# Predictions of a model fitted to DFT for real and hypothetical materials

Task: estimate the ML-HSE result for CsTeF₅ (Pnma).
Answer: optical permittivity ε_opt 2.15

Q: What does ML-HSE give for CsRbAlGaCu₂F₁₂ (Pnma)?
A: The optical permittivity ε_opt is 2.12.

Q: What does ML-r²SCAN give for BaAu₁₁In (C2/m)?
A: The incompressibility is 109 GPa.

Task: estimate the ML-r²SCAN result for a crystalline MoW/amorphous ZrO₂ stack (remark: a learned potential made the glass; this method failed a lab check).
Answer: Φ_m,eff 3.98 eV